# Values estimated by a neural network for materials that may not exist (not calculations)

ML-r²SCAN, from the Fermi surface run on cubic Hf₃Sc [Pm3̄m] finished: ⟨ω_p⟩ = 4.2 eV
ML-DFT-r2SCAN run on La5Y5Al4Ge2 [Cm] finished: free-carrier plasma frequency = 1.4 eV
ML-DFT-r2SCAN run on La4Rh2In5 [P3m1] finished: free-carrier plasma frequency = 2.7 eV
ML-r²SCAN+rVV10 run on Sr4AlSn4 [P42/nmc] finished: free-carrier plasma frequency = 1.8 eV